Calculated results with some random noise added

Compound	Symmetry	System	Method	Remark	Result
alpha-Al2O3	R-3c	Ga on Al's site next to Si on Al's site	approximate HSE06 hybrid DFT	some electrons of Ga_Al–Si_Al(-3) may be the host's own; some electrons of Ga_Al(-2) may be the host's own; some electrons of Si_Al(-3) may be the host's own	association energy (positive if bound) for EF at the CBM -0.09 eV
polar orthorhombic hafnia	-	H diffusing interstitially, q = -1	approximate r2SCAN meta-GGA	-	[1 0 0] migration barrier 0.62 eV